Rough figures, taken from calculations and perturbed at random

Crystal & Space group & Case & Functional & Remark & Result \\
\hline
baddeleyite (ZrO$_{2}$) & - & La$_{Zr}$-H$_{i}$ & approximate hybrid DFT (HSE06) & - & binding energy (positive if they attract) (La_Zr(-1) + H_i(+1) → La_Zr–H_i(0)) 0.4 eV \\
monoclinic HfO2 & P21/c & C on O's site next to Si on Hf's site & approximate hybrid DFT (HSE06) & - & binding energy (positive if they attract) (C_O(+2) + Si_Hf(0) → C_O–Si_Hf(+2)) 3.68 eV \\
bixbyite In2O3 & Ia-3 & Si on In's site next to a vacancy of In & approximate hybrid DFT (HSE06) & the host may rearrange around Si_In–v_In(+2); the host may rearrange around Si_In–v_In(+1) & transition level above valence band (+2/+1) 0.72 eV \\
wurtzite AlN & P63mc & Be on Al's site next to a vacancy of Al & approximate hybrid DFT (HSE06) & Be_Al–v_Al can rearrange into a lower defect; v_Al can rearrange into a lower defect & binding energy (positive if they attract) (Be_Al(0) + v_Al(0) → Be_Al–v_Al(0)) 1.13 eV \\
HfSiO$_{4}$ & I4$_{1}$/amd, #141 & F$_{O}$-N$_{O}$ & approximate hybrid DFT (HSE06) & - & binding energy (positive if they attract) (F_O(+1) + N_O(-1) → F_O–N_O(0)) 0.72 eV \\
4H-SiC & - & Ti$_{Si}$-O$_{i}$ & approximate hybrid DFT (HSE06) & - & transition level above valence band (0/-2) 2.8 eV \\
α-quartz SiO$_{2}$ & P3$_{2}$21, #154 & As$_{Si}$-Sn$_{Si}$ & approximate hybrid DFT (HSE06) & the host may rearrange around As_Si–Sn_Si(-1) & transition level above valence band (+1/-1) 3.84 eV \\
rutile SnO2 & P42/mnm & Ga on Sn's site & approximate hybrid DFT (HSE06) & - & transition level above valence band (+1/0) 1.02 eV \\
hafnium zirconium oxide HfZrO$_{4}$ & Pc, #7 & La$_{Hf}$-Y$_{Hf}$, ordered alloy & approximate hybrid DFT (HSE06) & the host may rearrange around La_Hf–Y_Hf(+2); the host may rearrange around La_Hf–Y_Hf(+1) & transition level above valence band (+2/+1) 0.23 eV \\
rutile GeO$_{2}$ & - & diffusion of germanium-site niobium via germanium vacancies, triply negative & approximate DFT (r2SCAN) & - & migration barrier (along [0 0 1]) 3.74 eV \\
cubic Y2O3 & Ia-3 & Si on Y's site next to Zr on Y's site & approximate hybrid DFT (HSE06) & - & transition level above valence band (+2/0) 4.87 eV \\
diamond cubic Si & Fd$\bar{3}$m, #227 & N$_{Si}$-Se$_{Si}$ & approximate hybrid DFT (HSE06) & - & binding energy (positive if they attract) (between neutral defects) 2.51 eV \\